Estimates, from a fitted model

For each compound: ML-estimated Debye temperature [K]; ML-estimated heat conductivity [W/(cm K)]; ML-estimated maximum zone-centre phonon frequency [cm⁻¹]; ML-estimated formation enthalpy [eV atom⁻¹]
GeBi4S7 is 205 0.0072 322 -0.34
Pd2NbCo is 387 0.414 234 -0.31
Sr₂YCu₄O₈ is 388 0.0398 622 -1.97
NiFeBaP₂ is 352 0.136 360 -0.85
tetragonal Al₄RhLaB₂ (P4/mmm) is 481 0.243 642 -0.58
AlAuCe is 206 0.068 259 -0.74
Pt₂PbCe is 171 0.147 165 -0.82
Pt₃Bi₄Gd₃ is 179 0.0242 162 -0.95
SmInNi is 238 0.110 197 -0.52
Cu₃NaSi₄O₁₂ is 492 0.0379 1097 -2.35
Ga0.04Mn2.32Fe0.6Pt1.04 (Pm-3m) is 322 0.123 270 -0.30
TaEuSe₂ is 207 0.0238 211 -1.40
Sr₈Al₂₃.₆Ge₂₂.₄ is 336 0.0350 362 -0.36
Hg₂Cs₂H₂F₄OCl₂ is 133 0.00402 1520 -1.69
TmBr₂ is 158 0.0167 201 -1.90
SrRu₀.₇₅Mo₀.₂₅AsO is 287 0.0194 560 -1.65